Q: What does ML-DD-RSH-CAM give for Hᵢ in monoclinic SbAsO₃ (P2₁/c) (remark: further charges may be stable)?
A: The (1+/0) charge transition level above the VBM is 3.7 eV.

Q: What does ML-r2SCAN+U give for orthorhombic Mn₅Cr₁₀Cl₆O₂₀ (Immm)?
A: The hole effective mass is 10 m₀.

Task: estimate the ML-PBEsol + spin-orbit coupling result for Mg2Ti9Mn3Pd2 (Fm-3m).
Answer: ρ(300 K) 138 μΩ-cm

Task: estimate the ML-r²SCAN result for monoclinic BiN₉ (P2₁/c).
Answer: clamped-ion permittivity ε_∞ computed with the r2SCAN functional 4.2

Q: What does ML-r2SCAN+rVV10 with HSE06 band edges give for Cu_{Mg} in rhombohedral MgSr₄S₅ (R3m) (remark: further charges may be stable)?
A: The (0/1-) charge transition level above the VBM is 1.5 eV.

Q: What does ML-HSE06 + spin-orbit coupling give for the junction between ZnCdS (Zn content 12.5%) and In₀.₄₃₇₅Ga₀.₅₆₂₅As₀.₉₃₇₅Sb₀.₀₆₂₅ on Zn₀.₂₅Cd₀.₇₅Se(001) (remark: this method failed a lab check)?
A: The valence band discontinuity ΔE_v (positive if higher in Zn₀.₁₂₅Cd₀.₈₇₅S) is -1.4 eV.

Q: What does ML-r2SCAN+U give for triclinic Y₆O₅F₈ (P1) (at 300 K)?
A: The κ_lat without phonon-isotope scattering is 4 W/(m·K).

Task: estimate the ML-r2SCAN+rVV10 result for triclinic Ca₂LaMgAgTe₄Se (P1).
Answer: shear modulus 23 GPa

Q: What does ML-r²SCAN give for triclinic Ga₂O(CrO₄) (P-1) (remark: without LO-TO splitting)?
A: The top zone-centre optical mode is 800 cm⁻¹.

Task: estimate the ML-r²SCAN result for orthorhombic ThFeAl (Imma).
Answer: incompressibility 89 GPa

Q: What does ML-r²SCAN give for amorphous Fe₅₆Zr₁₂Si₁₅B₁₇ (remark: a learned potential made the glass)?
A: The energy of formation from the elements is -0.1 eV atom⁻¹.

Q: What does ML-r2SCAN+rVV10 give for Fm-3m Co2MnSi(110) on Fm-3m CaO(100) (remark: this method failed a lab check)?
A: The work of separation per unit area is 0.9 J m⁻².